Estimates, from a fitted model

# ML-estimated Debye temperature [K]; ML-estimated bulk modulus K [GPa]
CePtC 260, 149
SrLaSi3 (P63/mmc) 342, 63
TiNiP2 553, 156
DyBi2Pt2 159, 106
Pd0.85Fe0.15S 273, 111
Y2SO6 463, 127
V4.96Mo0.04B6 (Cmmm) 999, 262
AgGa3 236, 66
BaMo6N10 508, 208
LaSr0.18Ba0.82NiO4 357, 120
Ti0.032V0.768Ga0.9B1.1 642, 173
AlRhC2 536, 200
Ba2Si4Pd5 259, 81
Mg4Si3C 529, 70
CoGe4 363, 111
Nb2Rh3O2 375, 252
Nb2FeAs2 381, 164
Y2Cu 222, 53
TaInO2 265, 93
PrCoSi3 457, 113
Hf3NbSn2C2 326, 165
C2O3 275, 12.9
Mo3B2Si3 648, 232
Li0.24Rb0.36CoO2 322, 59
Hf3Si 270, 135
V12CuSi3 525, 182
TaNiS3 264, 47.1
GdZnCuBi16Se9 155, 49.4
NbSb3 302, 93
tetragonal RbAs2Pt2 (P4/mmm, tetragonal) 165, 43.3
PrEu3Si7B3Zn6 367, 82
CaMg(GeO3)2 519, 107